{"compound": "a-NbGeAs (atomic ratio Nb:Ge:As = 59:9:32)", "method": "ML-r²SCAN+rVV10", "remark": "a learned potential made the glass", "elastic modulus (E) [GPa]": 133}
{"compound": "LiMg2NiO4", "space_group": "Cmce", "method": "ML-r²SCAN+U", "estimated energy gap [eV]": 0.66}
{"compound": "cubic SnTe (100)/cubic Ge (100) interface, fit 2", "method": "ML-r²SCAN+rVV10", "remark": "this method failed a lab check", "work of separation per unit area [J/m2]": 1.00}
{"compound": "Al2 N28 Ti1", "space_group": "#1", "method": "ML-r2SCAN meta-GGA", "valence-band hole effective mass [m_e]": 10.4}
{"compound": "Mo1 P5 Pt1 Rh2", "space_group": "#7", "method": "ML-r²SCAN+rVV10", "estimated energy gap [eV]": 0.00}
{"compound": "MnOsP", "space_group": "C2/m", "method": "ML-r2SCAN meta-GGA", "formation energy [eV per atom]": -0.37}
{"compound": "Ca2Cd3NiGe6O18", "space_group": "P312", "method": "ML-HSE06, on the structure from r²SCAN", "ion-clamped dielectric constant from the HSE06 hybrid functional": 3.38}
{"compound": "Al1 Ga1 In2 P4", "space_group": "#121", "system": "(100) surface, from the bulk band edges", "method": "ML-r²SCAN+rVV10", "ionization potential (IP) [eV]": 5.59}
{"compound": "TiS2/monolayer ZrS2 junction", "method": "ML-r²SCAN+rVV10", "unrelaxed W_sep [J/m2]": 0.25}
{"compound": "B1 Co1 Ta1", "space_group": "#62", "system": "(101) surface", "method": "ML-r2SCAN meta-GGA", "work function [eV]": 4.20}
{"compound": "Ca3 Gd1 Sn1", "space_group": "#221", "method": "ML-r²SCAN+rVV10", "K_0 [GPa]": 33.6}
{"compound": "As3 Dy2 Li3", "space_group": "#62", "method": "ML-r2SCAN meta-GGA", "formation energy [eV per atom]": -1.29}
{"compound": "tetragonal Nb5Ge3 (110)/rhombohedral Al2O3 (0001) interface", "method": "ML-r²SCAN+rVV10", "remark": "this method failed a lab check", "work of separation per unit area [J/m2]": 2.00}
{"compound": "Ir1 La4 Se3", "space_group": "#65", "method": "ML-r²SCAN+rVV10", "estimated energy gap [eV]": 0.00}
{"compound": "Mo1 Sn1 Zr1", "space_group": "#139", "method": "ML-r2SCAN meta-GGA", "Drude plasma energy ħΩ_p [eV]": 3.37}
{"compound": "VTe2/monolayer ZrSe2 junction", "method": "ML-r²SCAN+rVV10 with HSE06 band edges", "remark": "this method failed a lab check", "Schottky barrier Φ_n [eV]": 0.24}